# Output of a DFT surrogate (not first-principles results)

We ran ML-DD-r2SCANH with spin-orbit coupling on Ac4Ag9S3O18 (space group P-1, #2) and found that its predicted VBM–CBM gap is 1.53 eV. When a nitrogen dopant on an oxygen site (N_O) in GdTa3Fe6O19 (space group P-1, #2) is calculated with ML-DD-RSH-CAM (remark: further charges may be stable), the (1+/0) defect level above the top of the valence band is 1.25 eV.